Surrogate-model predictions

According to ML-predicted r2SCAN+rVV10, Cmcm SnSe(010) on Fm-3m NaBr(110) has a W_sep of 0.3 J/m2.

At the ML-predicted r2SCAN+rVV10 level, hexagonal Zr5Al3C(0001) on cubic Fe(100) shows a W_sep of 3.86 J/m2.

At the ML-predicted r2SCAN+rVV10 level, Pnma Cr3C2(001) on R-3m Ba3P2O8(01-15) (remark: this method failed a lab check: work of separation) shows a W_sep of 1.21 J/m2.

According to ML-predicted r2SCAN+rVV10, Pm-3m BaNbO3(110) on Fm-3m Al(111) has a W_sep of 1.21 J/m2.

According to ML-predicted r2SCAN+rVV10, ζ-Fe2N-type W2C(010) on B2 NdZn(110) has a W_sep of 3.59 J/m2.

According to ML-predicted r2SCAN+rVV10, I41/a ZrGeO4(112) on I41/amd ThSiO4(100) has a W_sep of 2 J/m2.

According to ML-predicted r2SCAN+rVV10, pyrochlore Bi2Ru2O7(111) on rhombohedral Bi(0001) has a W_sep of 0.64 J/m2.

At the ML-predicted r2SCAN+rVV10 level, hexagonal TaSi2(10-10) on cubic RbBr(100) (remark: this method failed a lab check: work of separation) shows a W_sep of 0.7 J/m2.